ML-estimated volume per atom of Lu2 Pd2 Sn1 is 20.8 Å³ at RT.